Surrogate-model predictions

- bcc tantalum(111) deposited on CrB-type nickel monoboride (111): estimated r2SCAN+rVV10 work of separation 4.87 J/m²